Machine-learning estimates, not calculations

Q: What does ML-estimated HSE give for Ge migration by the interstitial mechanism in LiTaO3 (R3c) (rhombohedral, charge +2)?
A: The migration barrier is 1.57 eV.

Q: What does surrogate HSE give for Pd migration by the interstitial mechanism in Y3Al5O12 (Ia-3d) (garnet, charge +2)?
A: The migration barrier is 0.99 eV.

Q: What does ML-r²SCAN give for argon hopping between interstitial positions in aluminum arsenide (AlAs) (q=0)?
A: The migration barrier is 1.13 eV.

Task: estimate the ML-r²SCAN result for Be migration by the interstitial mechanism in GaSb (F-43m) (zinc-blende, charge +2).
Answer: migration barrier 0.51 eV

Q: What does estimated r²SCAN give for vacancy-assisted diffusion of substitutional carbon on phosphorus sites in indium(III) phosphide (InP) (q=+2)?
A: The migration barrier is 2.24 eV.

Task: estimate the ML-r²SCAN result for Mn migration by the vacancy mechanism in MgO (Fm-3m) (rock-salt, on Mg's site, paired with a vacancy of Mg, charge -1).
Answer: migration barrier 2.34 eV

Q: What does surrogate r²SCAN give for Sc migration by the vacancy mechanism in TiSi2 (Fddd) (C54, on Si's site, paired with a vacancy of Si)?
A: The migration barrier is 1.43 eV.

Task: estimate the ML-predicted HSE result for vacancy-assisted diffusion of substitutional chlorine on nitrogen sites in cubic boron nitride (BN) (F-43m) (zinc-blende, q=+1).
Answer: migration barrier 7.51 eV

Task: estimate the ML-estimated r²SCAN result for vacancy-assisted diffusion of substitutional vanadium on zirconium sites in cubic zirconium mononitride (ZrN) (Fm-3m) (rock-salt).
Answer: migration barrier 3.95 eV

Q: What does ML-estimated r²SCAN give for S migration by the interstitial mechanism in BeO (P63mc) (wurtzite, charge 0)?
A: The migration barrier is 1.47 eV.

Task: estimate the ML-HSE result for cobalt hopping between interstitial positions in orthorhombic hafnium dioxide (HfO2) (Pca21) (polar orthorhombic, q=-1).
Answer: migration barrier 1.24 eV

Q: What does surrogate r²SCAN give for hydrogen hopping between interstitial positions in tetragonal strontium titanium oxide (SrTiO3) (I4/mcm) (tetragonal, q=-1)?
A: The migration barrier is 0.92 eV.